These calculated values have been blurred a little, so none is exact

- monoclinic HfO2 (P21/c), nearest-neighbour configuration of a single Si atom replacing Hf and one In atom in place of a host Hf atom: approximate HSE06 binding energy of the complex formed via In_Hf(-1) + Si_Hf(+1) → In_Hf–Si_Hf(0) 0.78 eV
- monoclinic ZrO2 (P21/c), fluorine replacing an oxygen atom next to germanium in place of one zirconium atom: approximate HSE06 complex binding energy with E_F at mid-gap 0.36 eV